ML estimates for known or invented materials

Calculations on the (112) surface of SrCuSi3 (I4mm) with ML-r²SCAN yield a r2SCAN-calculated oxygen adsorption energy ΔE_O of -1.5 eV.